Surrogate-model predictions

Q: What does ML-estimated HSE06 give for Si-vacancy-assisted migration of Si-site Cu in 3C-SiC (q=-2)?
A: The migration barrier is 3.83 eV.

Q: What does surrogate HSE06 give for Lu on Ga's site next to Ta on Ga's site in wurtzite GaN (P63mc)?
A: The E_b (neutral pair from neutral constituents, positive = bound) is 0.28 eV.

Task: estimate the estimated HSE06 result for Mo on Ga's site next to interstitial Li in beta-Ga2O3 (C2/m).
Answer: E_b (Mo_Ga⁰ + Li_i⁺ ⇌ (Mo_Ga–Li_i)⁺, positive = bound) 0.08 eV

Task: estimate the ML-HSE06 result for the (Be_In–Ta_In) defect complex in bixbyite In2O3.
Answer: E_b (Be_In⁰ + Ta_In²⁺ ⇌ (Be_In–Ta_In)²⁺, positive = bound) 0.38 eV

Q: What does ML-predicted HSE06 give for Zr_i diffusion in rutile SnO2 (q=+2)?
A: The migration barrier is 1.54 eV.

Q: What does ML-estimated HSE06 give for the (As_Ce–Li_Ce) defect complex in ceria (CeO2) (remark: shallow levels aren't counted)?
A: The (0/+) CTL above the VBM is 0.96 eV.

Q: What does ML-r2SCAN give for F_i diffusion in zinc-blende ZnS (q=-1)?
A: The migration barrier is 1.24 eV.

Task: estimate the estimated HSE06 result for I_i diffusion in monoclinic HfO2 (q=+3).
Answer: migration barrier 2.27 eV

Task: estimate the estimated HSE06 result for the (F_Ge–Ni_i) defect complex in diamond-cubic Ge (Fd-3m, cubic) (remark: shallow levels aren't counted).
Answer: (0/+) CTL above the VBM 0.33 eV

Task: estimate the ML-predicted HSE06 result for the (Ta_Hf–Ti_Zr) defect complex in ordered Hf0.5Zr0.5O2 (Pc, monoclinic) (an ordered alloy) (remark: shallow levels aren't counted).
Answer: (5-/4-) CTL above the VBM 5.57 eV

Q: What does ML-predicted HSE06 give for Be_i diffusion in rhombohedral AlLaO3 (q=+2)?
A: The migration barrier is 1.24 eV.

Task: estimate the ML-HSE06 result for the (Sc_Zr–Se_O) defect complex in monoclinic ZrO2.
Answer: E_b (Fermi energy at mid-gap, positive = bound) 0.25 eV

Task: estimate the ML-predicted HSE06 result for the (Ga_Al–Nb_Al) defect complex in wurtzite AlN (P6_3mc, hexagonal).
Answer: E_b (Ga_Al⁰ + Nb_Al²⁻ ⇌ (Ga_Al–Nb_Al)²⁻, positive = bound) 0.12 eV

Q: What does ML-estimated r2SCAN give for Zr_i diffusion in zinc-blende AlAs (q=+4)?
A: The migration barrier is 1.94 eV.

Task: estimate the surrogate HSE06 result for the (Cu_i–O_i) defect complex in alpha-Al2O3 (R-3c, rhombohedral) (remark: shallow levels aren't counted).
Answer: acceptor ionization energy (-/0) 4 eV

Task: estimate the ML-predicted HSE06 result for N on O's site next to interstitial vanadium (V, which isn't a vacancy) in α-SnO (P4/nmm).
Answer: E_b (neutral pair from neutral constituents, positive = bound) 1.51 eV